* HfN7Ti6 (10-11) surface in R-3: ML-DFT (r2SCAN) work function 3.3 eV